Surrogate-model predictions

| formula | method | remark | work of separation [J m-2] |
|---|---|---|---|
| cubic GaAs (110) covered by tetragonal BaNb4O6 (100) | surrogate r2SCAN+rVV10 | this method failed a lab check: work of separation | 1.36 |
| tetragonal CuAl2 (101) covered by cubic LiZn (111) | surrogate r2SCAN+rVV10 | - | 1.84 |
| antiperovskite Sr3BiN (100) covered by hexagonal HfB2 (11-20) | surrogate r2SCAN+rVV10 | this method failed a lab check: work of separation | 2.17 |
| Pnnm FeP2(101) on I4/mmm Rb2HgO2(101) | surrogate r2SCAN+rVV10 | - | 0.33 |
| Fd-3m Pd13Te3(100) on Fm-3m Al(100) | surrogate r2SCAN+rVV10 | - | 4.03 |
| tetragonal PbClF (001) covered by β-ThCl4 (001) | surrogate r2SCAN+rVV10 | - | 0.25 |
| Cmcm CaAg(001) on Pm-3m Cu3Au(100) | surrogate r2SCAN+rVV10 | - | 2.28 |
| hexagonal Ti (0001) covered by cubic Co2MnSi (111) | surrogate r2SCAN+rVV10 | - | 5.17 |
| P63/mmc Zn(10-10) on P-31m PbSb2O6(10-11) | surrogate r2SCAN+rVV10 | this method failed a lab check: work of separation | 1.08 |
| cubic BaF2 (111) covered by CsCl-type LiTl (111) | surrogate r2SCAN+rVV10 | this method failed a lab check: work of separation | 0.7 |
| fcc Pt (100) covered by tetragonal WSi2 (110) | surrogate r2SCAN+rVV10 | - | 4.98 |
| L12 NbRh3 (110) covered by MAX-phase Ti2AlN (0001) | surrogate r2SCAN+rVV10 | - | 5.33 |
| δ-NbN (100) covered by cubic Ir (110) | surrogate r2SCAN+rVV10 | - | 3.86 |
| tetragonal ZnF2 (101) covered by tetragonal Co2B (211) | surrogate r2SCAN+rVV10 | this method failed a lab check: work of separation | 1.07 |
| chalcopyrite MgGeAs2 (001) covered by tetragonal InGaP2 (100) [zincblende (110)] | surrogate r2SCAN+rVV10 | - | 1.29 |
| zinc-blende ZnTe (111)A covered by C15 MgCu2 (111) | surrogate r2SCAN+rVV10 | this method failed a lab check: work of separation | 1.25 |